Estimated by a model fitted to DFT

boron nitride (space group F-43m), Re–Si complex (Re_B–Si_B) | ML-HSE06 hybrid DFT (remark: shallow levels aren't counted) | donor level (+/0) above E_v 4.13 eV
beta-gallium sesquioxide, C–Mo complex (C_O–Mo_Ga) | ML-predicted HSE06 hybrid DFT (remark: shallow levels aren't counted) | donor level (+/0) above E_v 2.9 eV
bixbyite diindium trioxide, complex formed by a Zr dopant on an In site and vanadium in an interstitial position | ML-estimated HSE06 hybrid DFT (remark: shallow levels aren't counted) | double donor level (2+/+) above E_v 2.59 eV
corundum (aluminum(III) oxide), Cd–Y complex (Cd_Al–Y_Al) | ML-predicted HSE06 hybrid DFT (remark: shallow levels aren't counted) | donor level (+/0) above E_v 0.59 eV
diamond cubic Si (space group Fd-3m), As on Si's site next to F on Si's site | estimated HSE06 hybrid DFT (remark: shallow levels aren't counted) | donor level (+/0) above E_v 0.46 eV
InGaZnO4 (space group P2/m), La on In's site next to a vacancy of Ga, an ordered alloy | estimated HSE06 hybrid DFT (remark: shallow levels aren't counted) | donor level (+/0) above E_v 0.79 eV
baddeleyite-type hafnium(IV) oxide, As–Ni complex (As_O–Ni_Hf) | ML-estimated HSE06 hybrid DFT (remark: shallow levels aren't counted) | transition level (-/3-) above E_v 3.27 eV
beta-trisilicon tetranitride, Nb–O complex (Nb_Si–O_N) | ML-predicted HSE06 hybrid DFT (remark: shallow levels aren't counted) | double donor level (2+/+) above E_v 2.17 eV
alpha-gallium mononitride, H–Li complex (H_i–Li_i) | ML-HSE06 hybrid DFT (remark: shallow levels aren't counted) | transition level (2+/0) above E_v 2.21 eV
carbon (space group Fd-3m), Cl–N complex (Cl_C–N_C) | surrogate HSE06 hybrid DFT (remark: shallow levels aren't counted) | double acceptor level (-/2-) above E_v 5.07 eV
4H-carborundum, F–In complex (F_C–In_Si) | estimated HSE06 hybrid DFT (remark: shallow levels aren't counted) | transition level (2+/0) above E_v 1.54 eV
hexagonal La2O3 (space group P-3m1), Mg on La's site next to S on O's site | ML-predicted HSE06 hybrid DFT (remark: shallow levels aren't counted) | transition level (5+/3+) above E_v 1.37 eV
wurtzite beryllium monoxide, Zn–Cl complex (Zn_Be–Cl_i) | ML-predicted HSE06 hybrid DFT (remark: shallow levels aren't counted) | donor level (+/0) above E_v 4.88 eV
ZB indium monophosphide, Al–F complex (Al_In–F_P) | ML-predicted HSE06 hybrid DFT (remark: shallow levels aren't counted) | transition level (2+/0) above E_v 0.94 eV
α-quartz SiO2 (space group P3221), Ga on O's site next to Li on Si's site | surrogate HSE06 hybrid DFT (remark: shallow levels aren't counted) | triple donor level (3+/2+) above E_v 1.25 eV
rhombohedral lanthanum aluminium oxide (space group R-3c), N–Ni complex (N_O–Ni_i) | surrogate HSE06 hybrid DFT (remark: shallow levels aren't counted) | triple donor level (3+/2+) above E_v 1.28 eV
m-zirconium(IV) oxide, As–Nb complex (As_O–Nb_Zr) | ML-estimated HSE06 hybrid DFT (remark: shallow levels aren't counted) | transition level (8+/6+) above E_v 0.76 eV
2H-tungsten(IV) selenide, Ca–Mn complex (Ca_W–Mn_i) | ML-predicted HSE06 hybrid DFT (remark: shallow levels aren't counted) | donor level (+/0) above E_v 0.28 eV
disilicon dinitride oxide (space group Cmc21), complex formed by a Se dopant on an O site and vanadium in an interstitial position | ML-predicted HSE06 hybrid DFT (remark: shallow levels aren't counted) | donor level (+/0) above E_v 4.29 eV
rutile germanium(IV) oxide, O–vacancy complex (O_Ge–V_O) | ML-predicted HSE06 hybrid DFT (remark: shallow levels aren't counted) | acceptor ionization energy (0/-) 3.22 eV
alpha-germanium, In–Zn complex (In_Ge–Zn_Ge) | ML-predicted HSE06 hybrid DFT (remark: shallow levels aren't counted) | triple acceptor level (2-/3-) above E_v 0.61 eV
wurtzite aluminium nitride (space group P63mc), P–Zn complex (P_Al–Zn_Al) | surrogate HSE06 hybrid DFT (remark: shallow levels aren't counted) | transition level (-/3-) above E_v 5.41 eV
zinc-blende gallium monoarsenide, Ta–C complex (Ta_Ga–C_i) | ML-estimated HSE06 hybrid DFT (remark: shallow levels aren't counted) | double donor level (2+/+) above E_v 0.3 eV
rutile SnO2 (space group P42/mnm), B on Sn's site next to P on O's site | ML-predicted HSE06 hybrid DFT (remark: shallow levels aren't counted) | acceptor ionization energy (0/-) 2.62 eV
ordered Hf0.5Zr0.5O2 (space group Pc), Ge–Sr complex (Ge_Hf–Sr_Hf), ordered alloy | ML-HSE06 hybrid DFT (remark: shallow levels aren't counted) | transition level (2-/4-) above E_v 4.62 eV
2H-tungsten(IV) sulfide (space group P63/mmc), F–O complex (F_S–O_S) | ML-estimated HSE06 hybrid DFT (remark: shallow levels aren't counted) | acceptor ionization energy (0/-) 1.41 eV
zinc-blende ZnS (space group F-43m), O–Si complex (O_S–Si_Zn) | estimated HSE06 hybrid DFT (remark: shallow levels aren't counted) | transition level (2+/0) above E_v 2.19 eV
2H-moly disulfide, Cl–Be complex (Cl_S–Be_i) | ML-HSE06 hybrid DFT (remark: shallow levels aren't counted) | double donor level (2+/+) above E_v 0.42 eV
cubic boron monoarsenide, Al–La complex (Al_B–La_B) | surrogate HSE06 hybrid DFT (remark: shallow levels aren't counted) | donor level (+/0) above E_v 0.01 eV
Cu2O (space group Pn-3m), N on O's site next to interstitial F | estimated HSE06 hybrid DFT (remark: shallow levels aren't counted) | donor level (+/0) above E_v 0.13 eV